Surrogate-model predictions for real and hypothetical materials (not calculations):

- Ca5SrO6 [No. 12]: ML-r2SCAN meta-GGA max. phonon frequency 546 cm-1
- Al12O17S [No. 8]: ML-r2SCAN meta-GGA elastic modulus 254 GPa
- K3TaO4 [No. 31]: ML-r2SCAN meta-GGA energy separation ΔE to the next valence band 0.000 eV
- TcRuPdSn [No. 25]: ML-r2SCAN meta-GGA reflectivity at the bottom of the spectral dip 54.2 %